Estimates, from a fitted model

ML-estimated band gap energy [eV]:
MnTe$_4$SnAg$_2$ 0.78
AlAs$_{0.9}$P$_{0.1}$O$_4$ 6.36
Si$_4$As$_4$Fe 0.91
Ga$_2$MnS$_{2.79}$Se$_{1.21}$ 3.17
Si$_{0.04}$Ge$_{0.96}$MoO$_5$ 3.18
Rb$_2$ZnS$_2$ 3.96
In$_3$SiSe$_8$Ag$_3$ 1.63
AlSnAsSe 1.01